Estimates, from a fitted model

# ML-estimated bandgap [eV]; ML-estimated formation energy [eV per atom]; ML-estimated mean atomic volume [Å³]; ML-estimated incompressibility [GPa]
CsPd0.73Sn0.27I3 (#62), 0.95 -0.9 41 13.3
Yb0.9Eu0.1F3, 5.14 -4.2 12.3 87
Li4Tb3In9O20, 3.62 -2.4 12.4 130
KYbGeS4, 2.06 -1.4 25 31.3
Sr3Zn9Cd2Si3Se20, 2.64 -1.0 24 45.5
Eu2TiFeO6 (#14), 1.32 -3.1 11.8 170
Sr2Cu0.98Mn0.02O3, 1.46 -2.4 14.5 114
PAg6ClO5, 2.19 -0.9 15.4 71